Task: estimate the ML-r2SCAN with HSE06 band edges result for S on N's site in Ga3AlN4 [Cm] (remark: further charges may be stable).
Answer: trap level E_t − E_v (+1/0) 3.68 eV

Q: What does ML-HSE give for Cl on O's site in Hg2GeO4 [Fddd] (remark: further charges may be stable)?
A: The trap level E_t − E_v (+1/0) is 2.30 eV.

Q: What does ML-HSE give for oxygen-site chlorine (Cl_O) in Ba2SrB4C2O12 [P2_12_12_1, No. 19] (remark: further charges may be stable)?
A: The trap level E_t − E_v (+1/0) is 3.29 eV.

Q: What does ML-HSE give for selenium on the cadmium site (Se_Cd) in ordered Hg0.125Cd0.875Se [F-43m, No. 216] (remark: further charges may be stable)?
A: The trap level E_t − E_v (+1/0) is 0.45 eV.

Task: estimate the ML-HSE result for interstitial H in PtS [P42/m] (remark: further charges may be stable).
Answer: trap level E_t − E_v (+1/0) 1.23 eV

Task: estimate the ML-r2SCAN with HSE06 band edges result for lutetium-site zirconium (Zr_Lu) in CaLu2O4 [Pnma, No. 62] (remark: further charges may be stable).
Answer: trap level E_t − E_v (+1/0) 4.77 eV

Q: What does ML-r2SCAN with HSE06 band edges give for nitrogen on the phosphorus site (N_P) in Mg2Ga2PN5 [Cc, No. 9] (remark: further charges may be stable)?
A: The trap level E_t − E_v (+1/0) is 1.38 eV.

Q: What does ML-r2SCAN+rVV10 with HSE06 band edges give for La on Au's site in AuPS4 [P-1] (remark: further charges may be stable)?
A: The trap level E_t − E_v (+1/0) is 0.25 eV.

Q: What does ML-r2SCAN with HSE06 band edges give for Cd on Ag's site in Ag2O [Pn-3m] (remark: further charges may be stable)?
A: The trap level E_t − E_v (+1/0) is 0.96 eV.

Task: estimate the ML-DD-RSH-CAM result for interstitial boron (B_i) in BP (boron phosphide) [R-3m, No. 166] (remark: further charges may be stable).
Answer: trap level E_t − E_v (+1/0) 0.89 eV

Q: What does ML-HSE give for copper-site silicon (Si_Cu) in YCuMo2O8 [P1, No. 1] (remark: further charges may be stable)?
A: The trap level E_t − E_v (+1/0) is 1.45 eV.

Task: estimate the ML-r2SCAN with HSE06 band edges result for cadmium-site indium (In_Cd) in CdSc2TiO6 [R3, No. 146] (remark: further charges may be stable).
Answer: trap level E_t − E_v (+1/0) 3.98 eV

Q: What does ML-r2SCAN+rVV10 with HSE06 band edges give for sulfur on the magnesium site (S_Mg) in ordered Mg0.8Zn0.2S [I-4, No. 82] (remark: further charges may be stable)?
A: The trap level E_t − E_v (+1/0) is 1.07 eV.

Task: estimate the ML-r2SCAN with HSE06 band edges result for interstitial barium (Ba_i) in Ba5OS4 [R-3m, No. 166] (remark: further charges may be stable).
Answer: trap level E_t − E_v (+1/0) 3.01 eV

Q: What does ML-DD-RSH-CAM give for interstitial silver (Ag_i) in AgCoO2 (silver cobalt oxide) [R-3m, No. 166] (remark: further charges may be stable)?
A: The trap level E_t − E_v (+1/0) is 2.56 eV.

Q: What does ML-DD-RSH-CAM give for zirconium-site niobium (Nb_Zr) in La4Zr3Te12 [P1, No. 1] (remark: further charges may be stable)?
A: The trap level E_t − E_v (+1/0) is 0.29 eV.

Q: What does ML-HSE give for oxygen-site fluorine (F_O) in AlV3O9 [C2/c, No. 15] (remark: further charges may be stable)?
A: The trap level E_t − E_v (+1/0) is 2.49 eV.

Q: What does ML-r2SCAN with HSE06 band edges give for a vacancy on the sulfur sublattice (V_S) in BaS (barium sulphide) [Fm-3m, No. 225] (remark: further charges may be stable)?
A: The trap level E_t − E_v (+1/0) is 2.96 eV.

Task: estimate the ML-DD-RSH-CAM result for magnesium-site terbium (Tb_Mg) in MgZn2S3 [Imm2, No. 44] (remark: further charges may be stable; 4f levels left out).
Answer: trap level E_t − E_v (+1/0) 4.13 eV

Task: estimate the ML-HSE result for a vacancy on the oxygen sublattice (V_O) in Er2OS2 [P2_1/c, No. 14] (remark: further charges may be stable; 4f levels left out).
Answer: trap level E_t − E_v (+1/0) 2.58 eV

Q: What does ML-r2SCAN with HSE06 band edges give for arsenic-site tellurium (Te_As) in La3Cu3As4 [I-43d, No. 220] (remark: further charges may be stable)?
A: The trap level E_t − E_v (+1/0) is 0.84 eV.

Task: estimate the ML-r2SCAN+rVV10 with HSE06 band edges result for silicon-site phosphorus (P_Si) in SiS2 (silicon disulfide) [Fdd2, No. 43] (remark: further charges may be stable).
Answer: trap level E_t − E_v (+1/0) 2.42 eV

Task: estimate the ML-DD-RSH-CAM result for silicon-site arsenic (As_Si) in RaSr2MgSi2O8 [P-3m1, No. 164] (remark: further charges may be stable).
Answer: trap level E_t − E_v (+1/0) 5.51 eV

Task: estimate the ML-HSE result for antimony on the vanadium site (Sb_V) in SbVO4 [I4_1/amd, No. 141] (remark: further charges may be stable).
Answer: trap level E_t − E_v (+1/0) 0.80 eV

Task: estimate the ML-r2SCAN with HSE06 band edges result for a vacancy on the antimony sublattice (V_Sb) in Ca2La3Sb3O14 [P-1, No. 2] (remark: further charges may be stable).
Answer: trap level E_t − E_v (+1/0) 1.37 eV

Q: What does ML-DD-RSH-CAM give for interstitial tellurium (Te_i) in CuSbTe2 (copper antimony ditelluride) [Pnma, No. 62] (remark: further charges may be stable)?
A: The trap level E_t − E_v (+1/0) is 0.27 eV.

Task: estimate the ML-r2SCAN+rVV10 with HSE06 band edges result for silicon-site boron (B_Si) in LiTiRhSi [F-43m, No. 216] (remark: further charges may be stable).
Answer: trap level E_t − E_v (+1/0) 0.16 eV

Task: estimate the ML-r2SCAN+rVV10 with HSE06 band edges result for magnesium-site manganese (Mn_Mg) in spinel Y2MgSe4 (remark: further charges may be stable).
Answer: trap level E_t − E_v (+1/0) 0.14 eV

Q: What does ML-r2SCAN+rVV10 with HSE06 band edges give for a vacancy on the tin sublattice (V_Sn) in Na5Zn2Sn3As6P [P2_1/m, No. 11] (remark: further charges may be stable)?
A: The trap level E_t − E_v (+1/0) is 0.22 eV.

Q: What does ML-r2SCAN+rVV10 with HSE06 band edges give for nickel-site manganese (Mn_Ni) in NiCd2Se3 [Cc, No. 9] (remark: further charges may be stable)?
A: The trap level E_t − E_v (+1/0) is 0.44 eV.

Task: estimate the ML-HSE result for a vacancy on the gallium sublattice (V_Ga) in CdGa4Sb4S [R3m, No. 160] (remark: further charges may be stable).
Answer: trap level E_t − E_v (+1/0) 0.03 eV

Task: estimate the ML-r2SCAN with HSE06 band edges result for interstitial oxygen (O_i) in Dy(IO3)3 (dysprosium iodate) [P2_1/c, No. 14] (remark: further charges may be stable; 4f levels left out).
Answer: trap level E_t − E_v (+1/0) 1.44 eV